Estimates from a network trained on simulations

Within ML-r2SCAN+rVV10, RbKCa4Cl10 [C2/m] is found to have a valence-band hole effective mass of 6.0 m₀. Ba3SiSe5 [I4/mcm] was studied in ML-r2SCAN+rVV10, where its valence-band hole effective mass equals 0.79 m₀. Within ML-r2SCAN+rVV10, Gd2ZnHgSe2S4 [Cm] is found to have a valence-band hole effective mass of 0.89 m₀. SrMn3O4 [I-4] was studied in ML-r2SCAN, where its valence-band hole effective mass equals 4.2 m₀.